| crystal | space group | method | remark | highest zone-center phonon [cm-1] |
|---|---|---|---|---|
| monoclinic ThZr2F12 | C2/m, monoclinic | ML-r2SCAN meta-GGA | without LO-TO splitting | 620 |
| orthorhombic CaYCuTeSe2 | Cmcm, orthorhombic | ML-r2SCAN+rVV10 | without LO-TO splitting | 212 |
| triclinic KRaSiBi3O9 | P-1, triclinic | ML-r2SCAN meta-GGA | without LO-TO splitting | 853 |
| orthorhombic Ni6OF11 | Amm2, orthorhombic | ML-r2SCAN+U | without LO-TO splitting | 617 |
| triclinic Mg5(SbO4)3F | P-1, triclinic | ML-r2SCAN meta-GGA | without LO-TO splitting | 782 |
| orthorhombic Pd6Ga2S9 | F222, orthorhombic | ML-r2SCAN meta-GGA | without LO-TO splitting | 394 |
| CuPt4Se2S2 | P-3m1 | ML-r2SCAN+rVV10 | without LO-TO splitting | 368 |
| monoclinic MgScZnGaTe4S | C2, monoclinic | ML-r2SCAN+rVV10 | without LO-TO splitting | 341 |
| tetragonal Ca12H4Si3O16 | P-4, tetragonal | ML-PBEsol+U | without LO-TO splitting | 1385 |
| monoclinic Hg2MgTe3 | Cc, monoclinic | ML-r2SCAN+rVV10 | without LO-TO splitting | 253 |
| orthorhombic BiRuO4 | Cmcm, orthorhombic | ML-r2SCAN+U | without LO-TO splitting | 759 |
| orthorhombic Be2ZnPo3 | Fdd2, orthorhombic | ML-r2SCAN meta-GGA | without LO-TO splitting | 465 |
| hexagonal cesium magnesium tribromide (CsMgBr3) | P63/mmc, hexagonal | ML-r2SCAN+rVV10 | without LO-TO splitting | 313 |
| trigonal SrZr2O5 | P-3, trigonal | ML-r2SCANh | without LO-TO splitting | 763 |
| GaF3 | Fd-3m | ML-r2SCAN meta-GGA | without LO-TO splitting | 656 |
| triclinic Sr6Bi4Pt9O30 | P1, triclinic | ML-r2SCAN0 | without LO-TO splitting | 708 |
| tetragonal SrB2C2 | I4/mcm, tetragonal | ML-r2SCAN meta-GGA | without LO-TO splitting | 1237 |
| trigonal La2IrPt | P-3m1, trigonal | ML-r2SCAN meta-GGA | without LO-TO splitting | 141 |
| NaRhS2 | P6/m | ML-r2SCANh | without LO-TO splitting | 363 |
| Li2Si3O7 | P21/m | ML-r2SCAN meta-GGA | without LO-TO splitting | 1218 |
| monoclinic Sr2TiInO6 | P21/c, monoclinic | ML-r2SCAN meta-GGA | without LO-TO splitting | 715 |
| tetragonal LaB5Ir3Pd | I4/mmm, tetragonal | ML-r2SCAN meta-GGA | without LO-TO splitting | 849 |
| monoclinic Li5GaS4 | P21/m, monoclinic | ML-r2SCAN meta-GGA | without LO-TO splitting | 447 |
| monoclinic Nd3AgAs2Se8 | C2/m, monoclinic | ML-r2SCAN+rVV10 | without LO-TO splitting | 230 |